Estimates, from a fitted model

Each compound, then its ML-estimated band gap [electron-volts]
Al0.91Ga1.09O3 | 6.01
Na7Ga3Te8S9 | 1.64
LiGd2Cl7 | 5.60
Sr1.6Ti0.4N2 | 1.85
In2FeS3.79Se0.21 | 1.38
S0.04SnSe1.96 | 1.21
Ca2BRuO6 | 1.44
Na2MoO3 (#14) | 1.42
Na2Mo4O12.61S0.39 | 2.77
Ag2SrGeSe4 | 1.38
Cu2GeTe2.61S0.39 | 0.46
Mg0.17Ca0.83O (#186) | 6.58
BaCu8S4.75Se0.25 | 1.32
TiSb4Pd2O14 | 1.97
Co0.15Hg0.85I2 | 2.42
Ba4Mn3Ga6Bi6Se25 | 1.34